Approximate values from a learned model for materials that may not exist (not first-principles results)

| formula | theory | remark | effective work function (EWF) [eV] |
|---|---|---|---|
| W₃Sb gate on amorphous HfO₂ | ML-DFT-r2SCAN | a learned potential made the glass; this method failed a lab check | 4.30 |